compound & space group & functional & isochoric specific heat at 298 K [J/(g K)] \\
\hline
Ba12HfTi3Br40 & Fmmm & ML-r²SCAN & 0.264 \\